Neural-network predictions for materials that may not exist (not calculations).

With ML-r²SCAN+rVV10, we obtain for WSi₂N₄ monolayer in contact with Pb(110) an unrelaxed W_sep of 0.29 J/m².

Calculations on Li16Nb4MoO18 [Pbcn] with ML-r²SCAN+U and PBEsol+U yield a static k value of 14.6.

With ML-r²SCAN+rVV10, we obtain for a-(In₂O₃)₀.₄₇₁(HfO₂)₀.₅₂₉ (remark: a learned potential made the glass) a Young modulus of 118 GPa.

With ML-r2SCAN, we obtain for Sr₉TiAl₆PoO₂₂ [P1̄] an ε∞ (r2SCAN) of 3.55.